{"compound": "Ba₂₃MgHf₄O₃₂", "space_group": "Cmmm, orthorhombic", "method": "ML-r²SCAN", "bulk modulus [GPa]": 82}
{"compound": "(210) BaCa₃Rh surface", "space_group": "Pm3̄m, cubic", "method": "ML-r²SCAN", "vacuum work function [eV]": 2.59}
{"compound": "Ra₃CaSi₂Pt₂O₁₂", "space_group": "P1, triclinic", "method": "ML-r²SCAN", "ΔHf [eV per atom]": -2.44}
{"compound": "ScIrSi", "space_group": "P6̄2m, hexagonal", "method": "ML-r²SCAN", "bulk modulus [GPa]": 186}
{"compound": "(011̄8) LuTi₂N₂ surface", "space_group": "R3̄m, rhombohedral", "method": "ML-r²SCAN", "E_surf [J/m2]": 1.72}
{"compound": "Cu5Hg2BeGe2Se10", "space_group": "C2", "system": "(010) surface", "method": "ML-r²SCAN", "ΔE_ads(CO) at the r²SCAN level [eV]": -0.71}
{"compound": "amorphous (SiO₂)₀.₈₅₇(Y₂O₃)₀.₀₉₇(Al₂O₃)₀.₀₄₆", "method": "ML-r2SCAN with HSE06's shift", "remark": "a learned potential made the glass; this method failed a lab check", "predicted Tauc band gap [eV]": 6.66}
{"compound": "K₁₁Sc₂Nb₃Te₄S₁₅", "space_group": "P3, trigonal", "method": "ML-r2SCAN+rVV10", "predicted E_gap [eV]": 1.14}
{"compound": "LiYF₆·6H₂O", "space_group": "R3̄, rhombohedral", "method": "ML-r2SCAN+rVV10", "rigidity modulus [GPa]": 10.4}
{"compound": "In₃₈Ta₂₄Ag₂₄As₁₄ glass (at.%)", "method": "ML-r2SCAN+rVV10", "remark": "a learned potential made the glass", "volumetric mass density [g cm⁻³]": 9.80}
{"compound": "(311) hafnium monosulfide surface", "space_group": "Fm3̄m, cubic", "method": "ML-GGA-PBEsol", "E_surf [J/m2]": 0.73}
{"compound": "palladium diselenide", "space_group": "Pnnm, orthorhombic", "method": "ML-r²SCAN", "ΔHf [eV per atom]": -0.27}
{"compound": "amorphous Mg49Zr28La23 oxide", "method": "ML-r2SCAN+rVV10", "remark": "a learned potential made the glass", "formation energy [eV per atom]": -3.34}
{"compound": "(0001) RaIrAl₄ surface", "space_group": "P6₃/mmc, hexagonal", "method": "ML-GGA-PBEsol", "vacuum work function [eV]": 2.11}
{"compound": "LiBeAlSi₃As₆", "space_group": "P2₁, monoclinic", "method": "ML-HSEsol", "predicted E_gap [eV]": 1.72}
{"compound": "aluminum antimonide", "space_group": "P6₃mc, hexagonal", "method": "ML-r2SCAN+rVV10", "ΔHf [eV per atom]": -0.22}
{"compound": "HgInAlSe₂S₂", "space_group": "C2, monoclinic", "method": "ML-r²SCAN", "optical dielectric constant": 6.29}
{"compound": "RbNaDy2O4", "space_group": "P63/mmc", "method": "ML-r2SCAN+U", "bulk modulus [GPa]": 89}
{"compound": "YGa5Co4Bi2S18", "space_group": "Pm", "method": "ML-r²SCAN", "static dielectric constant ε0": 18.0}
{"compound": "CuAl(112̄)/RuAl(110)", "method": "ML-r2SCAN+rVV10", "remark": "this method failed a lab check", "work of interfacial separation [J/m2]": 3.81}
{"compound": "Ra₃ZnGeO₆", "space_group": "P6̄2m, hexagonal", "method": "ML-HSE", "predicted E_gap [eV]": 3.52}
{"compound": "(110) VP₄O₁₂ surface", "space_group": "C2/c, monoclinic", "system": "from the bulk band edges", "method": "ML-HSE", "valence band maximum below the vacuum level [eV]": 10.08}
{"compound": "Mg₃Cd₂GeBr₁₂", "space_group": "C2/m, monoclinic", "method": "ML-r2SCAN+rVV10", "ΔHf [eV per atom]": -1.27}
{"compound": "NiGe(011) (MnP structure) covered by Ca(111)", "method": "ML-r2SCAN+rVV10", "remark": "this method failed a lab check", "work of separation (WoS) [J/m2]": 2.35}
{"compound": "interface of GaAs with InAlP (87.5% In) on a (110) InAs₀.₆₂₅P₀.₃₇₅ substrate", "method": "ML-HSE06 + SOC", "remark": "this method failed a lab check", "electron barrier from GaAs into In₀.₈₇₅Al₀.₁₂₅P [eV]": 0.43}
{"compound": "CoMo5", "space_group": "Cmmm", "method": "ML-GGA-PBEsol", "intrinsic resistivity at 300 K [μΩ·cm]": 17.0}
{"compound": "TbScP₂", "space_group": "I4̄3m, cubic", "method": "ML-r²SCAN", "ΔHf [eV per atom]": -1.72}
{"compound": "ZnTaAsO₆", "space_group": "P3̄1c, trigonal", "system": "at 300 K", "method": "ML-r²SCAN", "lattice thermal conductivity without isotope scattering [W/m·K]": 3.6}
{"compound": "LaGa0.75Lu0.25O3/LaScO3 on SrTiO3(001)", "method": "an ML model of a dielectric-dependent hybrid + SOC", "remark": "this method failed a lab check", "hole barrier from LaGa₀.₇₅Lu₀.₂₅O₃ into LaScO₃ [eV]": 0.09}
{"compound": "I41md NbAs(001) on Cmce Ga(001)", "method": "ML-r2SCAN+rVV10", "remark": "this method failed a lab check", "work of interfacial separation [J/m2]": 3.34}
{"compound": "ZnTe(110) covered by Nb(110)", "method": "ML-r2SCAN+rVV10 with HSE06 band edges", "remark": "this method failed a lab check", "electron injection barrier [eV]": 0.67}
{"compound": "interface of InAlN (6.25% In) with In₀.₁₂₅Al₀.₄₃₇₅Ga₀.₄₃₇₅N on a (0001) GaN substrate", "method": "ML-HSE06 + SOC", "remark": "this method failed a lab check", "hole barrier from In₀.₀₆₂₅Al₀.₉₃₇₅N into In₀.₁₂₅Al₀.₄₃₇₅Ga₀.₄₃₇₅N [eV]": -0.40}